SiSb2S5 (space group R-3m)
functional: ML-r2SCAN+rVV10
estimated band gap: 0.1 eV

orthorhombic UZr (space group #63)
functional: ML-r²SCAN
estimated band gap: 0.0 eV

monolayer WS2 on In(001)
functional: ML-r2SCAN+rVV10
work of adhesion W_adh for rigid separation: 0.4 J/m²

hexagonal Zr3Nb2Sn2Si (space group #194)
functional: ML-PBEsol
modulus of rigidity: 68 GPa

tetragonal Sc2Au3 (space group #129), (112) slab
functional: ML-PBEsol
E_vac − E_F: 3.7 eV

ZnSnSbAs (space group Cc), (010) surface
functional: ML-RPBE
CH3 adsorption energy (RPBE): 0.7 eV

monoclinic ZnAs9 (space group #11), (001) slab
functional: ML-r²SCAN
surface energy γ: 0.1 J/m²

hexagonal CeNi4Zn (space group #187)
functional: ML-r²SCAN
estimated band gap: 0.0 eV

non-crystalline (B2O3)0.712(SiO2)0.198(La2O3)0.09
functional: ML-r²SCAN
remark: a learned potential made the glass
DC dielectric constant: 5.5

tetragonal CoV2F12 (space group #123)
functional: ML-r2SCAN+U+rVV10
estimated band gap: 1.6 eV

ML bismuth telluride in contact with Ta2Se
functional: ML-r2SCAN+rVV10
work of adhesion W_adh for rigid separation: 0.3 J/m²

tetragonal Ga4Sb3As (space group #121), missing As atom
functional: ML-HSE06
remark: further charges may be stable
ε(0/+) − E_v: 0.4 eV

trigonal Cs18Te6SeS2 (space group #162), N atom occupying a Cs lattice site
functional: ML-HSE06
remark: further charges may be stable
ε(-/0) − E_v: 2.0 eV

non-crystalline Mg0.51Y0.49O1.03N0.14
functional: ML-r²SCAN
remark: a learned potential made the glass
estimated bandgap with tail states: 2.8 eV

cubic Ga7AlP8 (space group #216), antisite P on the Al sublattice
functional: ML-r2SCAN+rVV10 with HSE06 band edges
remark: further charges may be stable
ε(-/0) − E_v: 2.0 eV

non-crystalline Ge16Te36Se48 (at.%)
functional: ML-r2SCAN+rVV10
remark: a learned potential made the glass
density ρ: 4.8 g/cc

orthorhombic MnTe2O5 (space group #64)
functional: ML-HSE06
high-frequency dielectric constant ε_∞: 4.0

hexagonal boron nitride (0001) with a rhombohedral RbLaS2 (0001) overlayer, lattice match 2
functional: ML-r2SCAN+rVV10 with HSE06 band edges
VBO (RbLaS2 − BN): 4.1 eV

CuInSiS4 (space group I-4), F on S's site
functional: ML-r2SCAN with HSE06 band edges
remark: further charges may be stable
ε(-/0) − E_v: 1.9 eV

YIr2/aluminum antimonide (001) stack
functional: ML-r²SCAN
areal energy density of the interface: 0.5 J/m²

GaSi/silica
functional: ML-r²SCAN
remark: a learned potential made the glass
work of adhesion W_ad for rigid separation: 0.5 J/m²

CaRh2O4 (space group Pnma)
functional: ML-r²SCAN
bulk modulus: 199 GPa

trigonal Co5V (space group #164), (10-10) slab
functional: ML-r²SCAN
E_vac − E_F: 4.5 eV

trigonal CsLiPuCl6 (space group #163)
functional: ML-r2SCAN+rVV10
conduction-band effective mass: 40 m_e